Learned estimates of DFT results for possibly hypothetical materials (not first-principles results).

ML-HSE06 predicts that Tl4RaSe7 (Pmn21) has an ε_inf of 8.5.
ML-r2SCAN predicts that Cs3ZnH5 (I4/mcm) has an estimated electronic band gap of 3.17 eV.
ML-r²SCAN+U gives BeV2O4 (P21/c) a hole mass of 7.3 m_e.
ML-r²SCAN+rVV10 gives ZnRh2Se4 (P3m1) (remark: without LO-TO splitting) a highest optical phonon frequency at Γ of 274 cm-1.
ML-r²SCAN with HSE06 band edges predicts that interstitial O in GaYO3 (R-3c) (remark: further charges may be stable) has a charge-state transition level (1-/0) referenced to the VBM of 2.74 eV.
ML-r²SCAN+rVV10 gives amorphous Zr95P5 oxynitride with 63% N (remark: a learned potential made the glass) a density of 5.49 g/cm3.
ML-r2SCAN predicts that a single ruthenium impurity atom in fcc platinum has a dissolution energy from the elemental solute of -0.08 eV.
ML-r2SCAN gives Pa12GaSi9Bi3N36 (P21) an estimated electronic band gap of 1.75 eV.